magnesium iron boride Mg3Fe7B2 (space group R-3m)
functional: ML-r2SCAN
plasma frequency: 2.5 eV